At the ML-HSE06 level, ZnBe2Si3N6 (Cmce) shows an ion-clamped dielectric constant of 4.36.
At the ML-r2SCAN level, CsRb3Pd4S6 (P2_1) shows an optical dielectric constant calculated with r2SCAN of 5.71.
According to ML-r2SCAN, BaCdPt2N2O9 (P-1) has an optical dielectric constant calculated with r2SCAN of 3.85.
At the ML-HSE06 level, La2Cu2O5 (P-4m2) shows an ion-clamped dielectric constant of 4.84.
According to ML-HSE06, YSiBO5 (P3_1) has an ion-clamped dielectric constant of 3.08.
At the ML-HSE06 level, Si3N4 (P63/m) shows an ion-clamped dielectric constant of 3.94.
At the ML-r2SCAN level, SrAc4Al6O16 (Pmn2_1) shows an optical dielectric constant calculated with r2SCAN of 3.87.
According to ML-r2SCAN, W7Se30 (P1) has an optical dielectric constant calculated with r2SCAN of 8.2.
At the ML-r2SCAN level, KNaNdNbO5 (P4/nmm) shows an ion-clamped dielectric constant of 3.35.
At the ML-HSE06 level, Li2AuS2 (Immm) shows an ion-clamped dielectric constant of 5.84.
At the ML-PBEsol level, NdTlO3 (P6_3cm) shows an ion-clamped dielectric constant of 5.68.
At the ML-r2SCAN+U and HSE06 level, Li14Mn2O9 (P-3) shows an ion-clamped dielectric constant of 2.90.
According to ML-HSE06+D3, Bi3In5Te12 (Ia-3d) has an ion-clamped dielectric constant of 14.4.
According to ML-HSE06, on the structure from r2SCANh, Na2W2O7 (Ima2) has a high-frequency dielectric constant (HSE06) of 3.99.
According to ML-r2SCAN, Nb4CrGa3O16 (Pna21) has an optical dielectric constant calculated with r2SCAN of 5.37.
At the ML-r2SCAN and r2SCAN+rVV10 level, Na3Al4Ga2I9 (Pca2_1) shows an ion-clamped dielectric constant of 4.81.